Machine-learning estimates for known or invented materials (not simulated directly):

TaPdGa (001) surface in P4/nmm / ML-r²SCAN / vacuum work function: 4.30 eV
Ba₆Ca₈Sc₄Ga₃O₁₂ (0001) surface in R3m / ML-r²SCAN / vacuum work function: 2.74 eV